Estimates, from a fitted model

Each compound, then its ML-estimated thermal conductivity κ [W/(m K)]
CaAg2As6Rh3, 4.22
Co6NiGeP6, 8.5
Ni3O, 24.2
cubic HoSb0.4P0.6 [Fm-3m], 8.9
Ag5Ge21Te23, 0.92
RbInTe2, 0.94
trigonal Rb3Au2I6Br3 [P-3m1], 0.375
Au0.51Pt0.49Te2 [P-3m1], 1.45
Pr11O20, 4.40
Zn0.84Ca0.16Te, 1.89
GdAgTe2, 0.88
VAg3Se4, 0.75
Si2Hf2Co3Te9, 1.33
Ca1.7La1.3Te4, 1.14
Cs2Ti0.3Sn0.7I6, 0.305
Mg2Ge0.41Si0.59, 4.02
ZrNiGe, 6.7
SrTa2Ag2GeO8, 1.07
germanium monoxide, 6.4
Tl2TeO5, 1.68
LiY0.1Lu0.9F4, 4.04
Ho3SbS7, 0.84
Al2Ca2.88Cr0.0006Fe0.09Mn0.0294O12Si3, 6.8
Ce3V2Ru3Se6O8, 1.87